Machine-learning estimates, not calculations

* R-3m Y2C(0001) on P6/mmm NbAu2(10-11): ML-predicted r2SCAN+rVV10 W_sep 3.29 J m-2
* P-6m2 NbN(10-12) on P6/mmm YSi2(11-20): ML-predicted r2SCAN+rVV10 W_sep 2.67 J m-2
* hexagonal MoP(10-10) deposited on cubic Cs(100): ML-predicted r2SCAN+rVV10 W_sep 1.09 J m-2
* Rh(001)/B-ended CuAl2-structured W2B(001): ML-predicted r2SCAN+rVV10 (remark: this method has passed no lab check, and failed one on pairs that react) W_sep 5.36 J m-2
* rhombohedral CrI3(0001) deposited on rhombohedral KYS2(0001): ML-predicted r2SCAN+rVV10 W_sep 0.27 J m-2
* orthorhombic PtGe2(110) deposited on TiSi2(010) [Fddd]: ML-predicted r2SCAN+rVV10 W_sep 2.13 J m-2
* cubic La2Zr2O7(110) deposited on cubic DyNiSb(110): ML-predicted r2SCAN+rVV10 W_sep 1.04 J m-2
* Fm-3m Cu(110) on Pnma TiSi(110): ML-predicted r2SCAN+rVV10 W_sep 3.17 J m-2
* hexagonal LaSeF(10-10) deposited on cubic Ge(100): ML-predicted r2SCAN+rVV10 W_sep 0.45 J m-2
* tetragonal Nb5Te4(100) deposited on cubic Al(111): ML-predicted r2SCAN+rVV10 W_sep 0.44 J m-2
* tetragonal Mo2B(001) deposited on cubic LuS(100): ML-predicted r2SCAN+rVV10 W_sep 2.53 J m-2
* Cmcm Fe3Al2Si4(010) on Im-3m Fe(110): ML-predicted r2SCAN+rVV10 W_sep 3.96 J m-2
* tetragonal LaOBr(001) deposited on tetragonal CdSnAs2(100): ML-predicted r2SCAN+rVV10 W_sep 0.34 J m-2
* Imm2 Cu2GeTe3(010) on Fm-3m Al(100): ML-predicted r2SCAN+rVV10 W_sep 1.01 J m-2
* Fm-3m Co2MnSi(110) on I-42d MgGeP2(001): ML-predicted r2SCAN+rVV10 (remark: this method failed a lab check: work of separation) W_sep 2.44 J m-2
* cubic ThTe(111) deposited on cubic ZrN(100): ML-predicted r2SCAN+rVV10 W_sep 1.5 J m-2